In0.125Al0.3125Ga0.5625As0.375P0.625/GaAs (substrate: Ge(110)) | ML-HSE06 + SOC (remark: this method failed a lab check) | band offset CBM(second layer) − CBM(first layer) -0.29 eV
Ca3BiAlO6 (P2_1/c) | ML-r²SCAN | predicted E_g 2.39 eV
MgHgSe2 (P-4m2), Li_Mg defect | ML-r²SCAN+rVV10 with HSE06 band edges (remark: further charges may be stable) | (0/-) CTL above the VBM 0.21 eV
Y4N2SeS2 (C2/m), Y–N exchange defect, charge: 0 | ML-r²SCAN | energy cost of swapping two nearby atoms 8.95 eV
amorphous K2O/GeO2/P2O5-doped SiO2 (12.6 mol% K2O, 5.7 mol% GeO2 and 2.3 mol% P2O5) | ML-r²SCAN (remark: a learned potential made the glass) | zero-frequency dielectric constant 5.14
Na2CaCoH7 (Fd-3m) | ML-r²SCAN | hole mass 30.6 mₑ
LaAs3O9 (C2/m), interstitial H | ML-DD-RSH-CAM (remark: further charges may be stable) | (+/0) CTL above the VBM 5.22 eV
YMnHoGe2 (R3m) | ML-r²SCAN (remark: 4f levels left out) | predicted E_g 0.00 eV
LiNiPtSb (P4/nmm) | ML-r²SCAN | E_form -0.40 eV/atom
R-3m NaHoS2(0001) on I-42d CuInSe2(110), fit 2 | ML-r²SCAN+rVV10 with HSE06 band edges (remark: 4f levels left out) | band offset VBM(film) − VBM(substrate) 0.33 eV
HfMn gate electrode on amorphous HfO2, with 2 interfacial O atoms per nm² | ML-r²SCAN (remark: a learned potential made the glass; this method failed a lab check) | metal gate effective work function 3.61 eV
a-Se34Ge32As28Sb6 | ML-r²SCAN+rVV10 (remark: a learned potential made the glass) | energy of formation from the elements -0.04 eV/atom